Estimates, from a fitted model

# ML-estimated direct gap E_g^d [eV]
Y4Si4As2O19: 6.6
Rb2RuCl6 (Fm-3m, No. 225): 1.5
TiCu3Se4: 1.8
GeS0.2Se0.8: 1.3
Si2C: 2.8
In0.09Yb1.91O3: 3.9
LiInSi2S6: 3.7
Cs2AgBi(ICl2)2: 2.8
Li3ScI6: 2.9
PrPdBi: 0.68
GeSe0.23S0.77: 1.5
Ag2In2SeS3: 1.6
Sc2PtO4: 2.4
HoCd6S8: 2.6
Si0.97In0.03S: 1.6
AgNaAl2Te4: 2.3
LiBi2I7: 1.9
PPtS: 1.8
Ge0.97In0.03: 0.73
Al0.65Fe1.35O3: 2.5
Al0.19Ga1.81O3: 5.3
In0.04Sn0.96S: 1.3
BaTiN2: 1.8
Bi1.1La0.9Se3: 0.9